Estimated by a model fitted to DFT

film of cubic YAg(111) on hexagonal Y5Ge3(0001) by surrogate r²SCAN+rVV10 => ideal work of separation (W_sep) 2.4 J/m²
film of tetragonal CoF2(110) on tetragonal MnF2(110) by surrogate r²SCAN+rVV10 => ideal work of separation (W_sep) 1.5 J/m²